Surrogate-model predictions

Q: What does ML-r2SCAN+rVV10 give for VFeSb(110) with a Nb3Au(110) overlayer (remark: this method failed a lab check: work of separation)?
A: The separation work is 4 J m-2.

Task: estimate the ML-r2SCAN+rVV10 result for V3Si(110) with a Pd3S(001) overlayer.
Answer: separation work 4.8 J m-2

Q: What does ML-r2SCAN+rVV10 give for MoSi2(101) with a HfB2(11-20) overlayer?
A: The separation work is 3.7 J m-2.

Task: estimate the ML-r2SCAN+rVV10 result for LiC(011) with a ScPt3(110) overlayer (remark: this method failed a lab check: work of separation).
Answer: separation work 2.3 J m-2

Task: estimate the ML-r2SCAN+rVV10 result for BiInO3(010) with an As2S3(010) overlayer.
Answer: separation work 0.6 J m-2

Task: estimate the ML-r2SCAN+rVV10 result for Pm-3m MgAg(100) on P63/mmc Dy(0001).
Answer: separation work 2.3 J m-2

Task: estimate the ML-r2SCAN+rVV10 result for BaSb2O6(10-11) with a Mg2V2O7(001) overlayer.
Answer: separation work 0.9 J m-2

Task: estimate the ML-r2SCAN+rVV10 result for Ni(111) on a ZnTiO3(10−14) substrate (remark: this method failed a lab check: a work of adhesion's change between two substrates).
Answer: ideal work of separation (W_sep) 1.6 J m-2

Q: What does ML-r2SCAN+rVV10 give for tetragonal PbTiO3(100) with a PrScO3(001) overlayer?
A: The separation work is 2 J m-2.

Q: What does ML-r2SCAN+rVV10 give for Li(110) with a Pd5B2(201) overlayer?
A: The separation work is 2.7 J m-2.

Task: estimate the ML-r2SCAN+rVV10 result for Pnma TcP3(100) on I41/a CaWO4(001).
Answer: separation work 0.4 J m-2

Task: estimate the ML-r2SCAN+rVV10 result for SrS(100) with a BaMg2As2(10-11) overlayer.
Answer: separation work 0.8 J m-2

Q: What does ML-r2SCAN+rVV10 give for MgCN2(01-12) with a Nb2GaC(0001) overlayer (remark: this method failed a lab check: work of separation)?
A: The separation work is 1.6 J m-2.

Q: What does ML-r2SCAN+rVV10 give for LaScO3(001) with a CuAu3(110) overlayer (remark: this method failed a lab check: work of separation)?
A: The separation work is 1.6 J m-2.

Q: What does ML-r2SCAN+rVV10 give for BaO(100) with a MoSi2(110) overlayer (remark: this method failed a lab check: work of separation)?
A: The separation work is 1.1 J m-2.

Task: estimate the ML-r2SCAN+rVV10 result for CaMg2As2(10-11) with a NiSb(0001) overlayer (remark: this method failed a lab check: work of separation).
Answer: separation work 1.6 J m-2